# Properties predicted by machine learning for materials that may not exist

When Ca3La2UO9 [P-3m1, no. 164] is calculated with ML-r²SCAN, the r2SCAN gap without the coupling is 2.10 eV.
We ran ML-r²SCAN on CdThN2 [R-3m, no. 166] and found that its r2SCAN gap without the coupling is 1.90 eV.
We ran ML-r²SCAN on CaGa2O4 [Fd-3m] and found that its r2SCAN gap without the coupling is 3.53 eV.
We ran ML-r²SCAN on Ba3CdS4 [P4/mmm] and found that its r2SCAN gap without the coupling is 1.69 eV.
We ran ML-r²SCAN on LuInF6 [Pmn2_1, no. 31] and found that its r2SCAN gap without the coupling is 5.78 eV.
We ran ML-r²SCAN on LiAgMgBr4 [Imma, no. 74] and found that its r2SCAN gap without the coupling is 3.43 eV.
We ran ML-r²SCAN on Tl2SnClF5 [I4mm, no. 107] and found that its r2SCAN gap without the coupling is 4.24 eV.
When Sc3BeB5C3O7 [R-3m] is calculated with ML-r²SCAN, the r2SCAN gap without the coupling is 1.04 eV.